Learned estimates of DFT results for possibly hypothetical materials (not simulated directly).

CuFeSe2 (space group P-4m2) was studied in ML-r2SCAN, where its electronic contribution to the dielectric constant equals 13.6.